Calculated results with some random noise added

Q: What does approximate HSE06 give for a complex of substitutional Si on the Hf sublattice and Si at a Hf site in monoclinic HfO2?
A: The binding energy (Fermi level at the host's own trapped hole's level) is 0.24 eV.